Machine-learning estimates, not calculations

The Si_Hf–C_i pair in ferroelectric orthorhombic hafnium oxide was studied in surrogate hybrid DFT (HSE06), where its complex binding energy for (Si_Hf-C_i)^{••} from Si_Hf^{×} + C_i^{••} (energy cost of separating the pair) equals 2.66 eV.
Within ML-estimated hybrid DFT (HSE06), the N_O–Be_i pair in bixbyite indium oxide is found to have a complex binding energy for (N_O-Be_i)^{••••} from N_O^{••} + Be_i^{••} (energy cost of separating the pair) of -1.1 eV.
Within ML-hybrid DFT (HSE06), the V_Si–Co_i pair in diamond cubic silicon (remark: shallow levels aren't counted) is found to have an E(0/-) - E_VBM of 0.68 eV.
The C_Al–Si_O pair in alpha-alumina was studied in ML-hybrid DFT (HSE06), where its complex binding energy for (C_Al-Si_O)′′′ from C_Al′ + Si_O′′ (energy cost of separating the pair) equals 3.89 eV.